# Properties predicted by machine learning for materials that may not exist (not first-principles results)

According to ML-r²SCAN, amorphous Y60Ti23Hf12P5 oxide (remark: a learned potential made the glass) has a static dielectric constant of 20.